ML-r2SCAN predicts that ZrPd3Mg2 (P-3m1) has an E_form of -0.72 eV/atom. ML-r2SCAN+rVV10 predicts that C9H11NO6S (P-1) has an E_form of -0.46 eV/atom. ML-r2SCAN+rVV10 predicts that ScCuGe2 (Cmcm) has an E_form of -0.39 eV/atom. ML-r2SCAN predicts that Mo2B2O9 (Pm) has an E_form of -2.22 eV/atom. ML-r2SCAN gives Zr2Pt9Ge (P4/mmm) an E_form of -0.82 eV/atom. ML-r2SCAN predicts that RbLi3Se2 (C2/m) has an E_form of -1.37 eV/atom. ML-r2SCAN predicts that Ba3Sr2Zn5Ga5 (Cmmm) has an E_form of -0.36 eV/atom. ML-r2SCAN gives Ag15Nb16O48 (R3) an E_form of -2.09 eV/atom.